Estimated by a model fitted to DFT

Q: What does ML-predicted r2SCAN+rVV10 give for a cubic SiGe (110)/monoclinic BiO₂ (100) stack?
A: The work of separation is 1.97 J/m².

Task: estimate the ML-predicted r2SCAN+rVV10 result for Fm-3m Ir2P(110) on Pm-3m YB6(110).
Answer: work of separation 4.2 J/m²

Q: What does ML-predicted r2SCAN+rVV10 give for Fm-3m PbTe(110) on Cmc21 HfGeTe4(010)?
A: The work of separation is 0.27 J/m².

Q: What does ML-predicted r2SCAN+rVV10 give for a TaN (101̄1) (P6̄m2)/cubic NiAl (110) stack?
A: The work of separation is 3.71 J/m².

Task: estimate the ML-predicted r2SCAN+rVV10 result for Im-3m K(111) on I41md TaP(103).
Answer: work of separation 1.14 J/m²

Task: estimate the ML-predicted r2SCAN+rVV10 result for a cubic YPt₃ (111)/rhombohedral InF₃ (011̄2) stack (remark: this method failed a lab check: work of separation).
Answer: work of separation 1.58 J/m²

Q: What does ML-predicted r2SCAN+rVV10 give for a cubic YZn (110)/cubic SmRh (111) stack?
A: The work of separation is 2.86 J/m².

Task: estimate the ML-predicted r2SCAN+rVV10 result for C2/m TaSb2(001) on C2/m HgCdO2(11-1) (remark: this method failed a lab check: work of separation).
Answer: work of separation 2.77 J/m²

Task: estimate the ML-predicted r2SCAN+rVV10 result for a monoclinic BaBiO₃ (111)/cubic NaBr (100) stack.
Answer: work of separation 0.46 J/m²

Q: What does ML-predicted r2SCAN+rVV10 give for AgMg (110) on rock salt-structured ZrC (001) (remark: this method has passed no lab check, and failed one on pairs that react)?
A: The work of separation is 1.57 J/m².

Q: What does ML-predicted r2SCAN+rVV10 give for a hexagonal Co (0001)/tetragonal MgGeP₂ (101) stack (remark: this method failed a lab check: work of separation)?
A: The work of separation is 2.27 J/m².

Q: What does ML-predicted r2SCAN+rVV10 give for a hexagonal Zn (0001)/orthorhombic NiGe (001) stack?
A: The work of separation is 1.71 J/m².